Estimated by a model fitted to DFT

We ran surrogate r²SCAN+rVV10 on a film of ZnS(111)B (F-43m) on SnSb2Te4(0001) (R-3m) and found that its ideal work of separation (W_sep) is 0.3 J/m^2.
We ran surrogate r²SCAN+rVV10 on a film of TiC(100) (Fm-3m) on Ca(111) (Fm-3m) and found that its ideal work of separation (W_sep) is 1.8 J/m^2.
When Im-3m Li(100) on P63/mmc NiAs(10-11) is calculated with surrogate r²SCAN+rVV10, the ideal work of separation (W_sep) is 2.2 J/m^2.
When the Cd(0001)/diamond-type C(111) interface is calculated with surrogate r²SCAN+rVV10 (remark: this method failed its lab check), the separation work is 0.6 J/m^2.
We ran surrogate r²SCAN+rVV10 on Fm-3m Ac(110) on F-43m BP(110) (remark: this method failed a lab check: work of separation) and found that its ideal work of separation (W_sep) is 1.8 J/m^2.
When a film of NdZn(111) (Pm-3m) on TiW(110) (Fd-3m) [bcc (110)] is calculated with surrogate r²SCAN+rVV10, the ideal work of separation (W_sep) is 3 J/m^2.
We ran surrogate r²SCAN+rVV10 on a film of Cu2GeTe3(101) (Imm2) on Rb2TeCl6(111) (Fm-3m) (remark: this method failed a lab check: work of separation) and found that its ideal work of separation (W_sep) is 0.3 J/m^2.
When a film of SnSe(100) (Pnma) on AgCuS(001) (Cmcm) is calculated with surrogate r²SCAN+rVV10, the ideal work of separation (W_sep) is 0.5 J/m^2.
When a film of PtSn(10-11) (P63/mmc) on MgGeAs2(001) (I-42d) is calculated with surrogate r²SCAN+rVV10 (remark: this method failed a lab check: work of separation), the ideal work of separation (W_sep) is 1.9 J/m^2.
When a film of Cr5B3(112) (I4/mcm) on AlTi4N3(0001) (P63/mmc) is calculated with surrogate r²SCAN+rVV10, the ideal work of separation (W_sep) is 5.4 J/m^2.
When Pnma SrNbO3(010) on P-3m1 Ta2C(01-11) is calculated with surrogate r²SCAN+rVV10, the ideal work of separation (W_sep) is 3 J/m^2.
When a film of CdSe(110) (F-43m) on HfSiO4(100) (I41/amd) is calculated with surrogate r²SCAN+rVV10, the ideal work of separation (W_sep) is 0.7 J/m^2.
When a film of NdOCl(001) (P4/nmm) on LaSeF(10-14) (P63/mmc) is calculated with surrogate r²SCAN+rVV10, the ideal work of separation (W_sep) is 0.6 J/m^2.
When a film of W2B(101) (I4/mcm) on Si(100) (Fd-3m) is calculated with surrogate r²SCAN+rVV10 (remark: this method failed a lab check: work of separation), the ideal work of separation (W_sep) is 3.9 J/m^2.
We ran surrogate r²SCAN+rVV10 on a film of IrF3(10-14) (R-3c) on BN(110) (F-43m) and found that its ideal work of separation (W_sep) is 2.9 J/m^2.
When a film of CsAu(110) (Pm-3m) on ScNiBi(110) (F-43m) is calculated with surrogate r²SCAN+rVV10, the ideal work of separation (W_sep) is 1.2 J/m^2.